Approximate values: calculated results with some random noise added.

With the approximate r2SCAN meta-GGA functional, the acceptor level (1-/0) above E_v for the complex formed by magnesium incorporated on the silicon sublattice and arsenic incorporated on the silicon sublattice in low quartz (SiO2) works out to 1.37 eV.
As for the complex formed by nitrogen incorporated on the oxygen sublattice and hafnium incorporated on the indium sublattice in bixbyite In2O3 (Ia-3), the donor level (0/1+) above E_v with approximate r2SCAN meta-GGA comes out at about 1.4 eV.
The entry for the complex formed by germanium incorporated on the aluminum sublattice and carbon incorporated on the oxygen sublattice in corundum (Al2O3) (remark: C_O–Ge_Al(+7) can rearrange into a lower defect; C_O–Ge_Al(+7) is lower with its parts further apart; C_O–Ge_Al(+7) may not be converged; C_O–Ge_Al(+5) may not be converged; the host may rearrange around C_O–Ge_Al(+7)) records the approximate PBE0 transition level (5+/7+) above E_v as 0.2 eV.
This section concerns the complex formed by lithium incorporated on the gallium sublattice and beryllium incorporated on the gallium sublattice in monoclinic Ga2O3 (remark: the host may rearrange around Be_Ga–Li_Ga(+1)), whose donor level (0/1+) above E_v in approximate HSE06 hybrid DFT is about 0.8 eV.
What does approximate PBE0 give for the donor level (0/1+) above E_v of the complex formed by silicon incorporated on the boron sublattice and carbon incorporated on the nitrogen sublattice in BN (F-43m)? 0.43 eV.
